Machine-learning estimates, not calculations

Compound & Theory & Remark & Result \\
\hline
Pna21 BeSiN2(100) on P42/mnm CoF2(101) & ML-predicted r2SCAN+rVV10 & - & work of separation (WoS) 2.71 J m⁻² \\
hexagonal ZrB₂(11-20) on top of cubic MgSc₂S₄(100) & ML-predicted r2SCAN+rVV10 & this method failed a lab check: work of separation & work of separation (WoS) 1.73 J m⁻² \\
cubic Co(100) on top of tetragonal Ca₄As₂O(103) & ML-predicted r2SCAN+rVV10 & this method failed a lab check: work of separation & work of separation (WoS) 2.17 J m⁻² \\
hexagonal MoS₂(0001) on top of cubic CdTe(111)A & ML-predicted r2SCAN+rVV10 & - & work of separation (WoS) 0.28 J m⁻² \\
hexagonal Hf₂S(0001) on top of cubic LaMg(100) & ML-predicted r2SCAN+rVV10 & - & work of separation (WoS) 2.79 J m⁻² \\
Ga(010) coating on NiSi(011) (MnP structure) & ML-predicted r2SCAN+rVV10 & this method has passed no lab check, and failed one on pairs that react & interfacial cleavage energy 2.23 J m⁻² \\
P6/mmm LaGa2(0001) on Fm-3m Ir(110) & ML-predicted r2SCAN+rVV10 & - & work of separation (WoS) 4.27 J m⁻² \\
Fm-3m Cu(111) on P21/c As2Se3(010) & ML-predicted r2SCAN+rVV10 & this method failed a lab check: work of separation & work of separation (WoS) 0.9 J m⁻² \\
orthorhombic IrGe(001) on top of cubic TbZn(110) & ML-predicted r2SCAN+rVV10 & - & work of separation (WoS) 3.14 J m⁻² \\
Rh(001) coating on Ca-terminated CaZrO₃(010) (orthorhombic perovskite structure) & ML-predicted r2SCAN+rVV10 & this method failed a lab check: a work of adhesion's change between two substrates & interfacial cleavage energy 1.45 J m⁻² \\
cubic V₃Sb(110) on top of cubic SrMg(110) & ML-predicted r2SCAN+rVV10 & - & work of separation (WoS) 2.17 J m⁻² \\
cubic Ag(110) on top of hexagonal Li₃P(0001) & ML-predicted r2SCAN+rVV10 & this method failed a lab check: work of separation & work of separation (WoS) 1.04 J m⁻² \\
hexagonal Tc(10-11) on top of rhombohedral Ni₃C(01-12) & ML-predicted r2SCAN+rVV10 & - & work of separation (WoS) 4.72 J m⁻² \\
R-3m LiPb(10-11) on Fd-3m Pd13Te3(100) & ML-predicted r2SCAN+rVV10 & - & work of separation (WoS) 2.32 J m⁻² \\
Immm V3B4(001) on Cmcm ZrSi2(001) & ML-predicted r2SCAN+rVV10 & - & work of separation (WoS) 4.31 J m⁻² \\
P63/mcm Mn5Ge3(10-10) on Fd-3m LuRh2(110) & ML-predicted r2SCAN+rVV10 & - & work of separation (WoS) 3.72 J m⁻² \\
cubic AuZn(110) on top of rhombohedral LaAlO₃(11-20) & ML-predicted r2SCAN+rVV10 & this method failed a lab check: work of separation & work of separation (WoS) 1.36 J m⁻² \\
orthorhombic YGe(001) on top of orthorhombic CaTiO₃(010) & ML-predicted r2SCAN+rVV10 & this method failed a lab check: work of separation & work of separation (WoS) 1.75 J m⁻² \\
orthorhombic Sr₂Nb₂O₇(010) on top of tetragonal Ga₂AsP(112) [zincblende (110)] & ML-predicted r2SCAN+rVV10 & - & work of separation (WoS) 0.92 J m⁻² \\
tetragonal BaMoO₄(101) on top of trigonal MgI₂(0001) & ML-predicted r2SCAN+rVV10 & - & work of separation (WoS) 0.24 J m⁻² \\
tetragonal Ti₂N(110) on top of trigonal Ta₂C(0001) & ML-predicted r2SCAN+rVV10 & - & work of separation (WoS) 4.08 J m⁻² \\
cubic Co₂MnSi(111) on top of cubic Li₂Te(111) & ML-predicted r2SCAN+rVV10 & this method failed a lab check: work of separation & work of separation (WoS) 1.25 J m⁻² \\
hexagonal AlTi₄N₃(0001) on top of hexagonal LiPd(10-10) & ML-predicted r2SCAN+rVV10 & - & work of separation (WoS) 4.07 J m⁻² \\
cubic Rb₂Se(110) on top of cubic La₂O₃(110) & ML-predicted r2SCAN+rVV10 & - & work of separation (WoS) 0.76 J m⁻² \\
I-42d AgAlS2(101) on R-3 CaSnO3(01-12) & ML-predicted r2SCAN+rVV10 & - & work of separation (WoS) 0.93 J m⁻² \\
hexagonal Nb₃Se₄(11-20) on top of hexagonal TaS₂(0001) & ML-predicted r2SCAN+rVV10 & - & work of separation (WoS) 0.42 J m⁻² \\
cubic Mg₂Sn(110) on top of orthorhombic BeSiN₂(010) & ML-predicted r2SCAN+rVV10 & - & work of separation (WoS) 1.24 J m⁻² \\
tetragonal NbIr(110) on top of tetragonal MoO₂(100) & ML-predicted r2SCAN+rVV10 & - & work of separation (WoS) 2.95 J m⁻² \\
cubic TmTl(111) on top of cubic LuMg(100) & ML-predicted r2SCAN+rVV10 & - & work of separation (WoS) 2.24 J m⁻² \\
CuAu(101) coating on N-terminated Ti₃AlN(111) (antiperovskite structure) & ML-predicted r2SCAN+rVV10 & this method has passed no lab check, and failed one on pairs that react & interfacial cleavage energy 2.44 J m⁻² \\
Fm-3m CaF2(111) on F-43m BeS(111)B & ML-predicted r2SCAN+rVV10 & - & work of separation (WoS) 1.02 J m⁻² \\
Fe(110) on Mg-ended MgB2(0001) (aluminium diboride structure) & ML-predicted r2SCAN+rVV10 & this method has passed no lab check, and failed one on pairs that react & interfacial cleavage energy 3.11 J m⁻² \\